Predictions of a model fitted to DFT for materials that may not exist

Cd2Sn5Te2S5 (P21212) by ML-r2SCAN+rVV10 -> mean linear thermal expansion at 300 K 11.5 ppm/K
intermetallic NbZn3 (Pnma) by ML-r2SCAN, quasi-harmonic to first order -> mean linear thermal expansion at 300 K by r2SCAN 12.2 10⁻⁶/K
lutetium silicide (LuSi2) (R-3m) by ML-DFT (r2SCAN) -> mean linear thermal expansion at 300 K 8.8 ppm/K
intermetallic Mg2VNi3Bi3 (Cc) by ML-r2SCAN+rVV10 -> mean linear thermal expansion at 300 K 12.4 ppm/K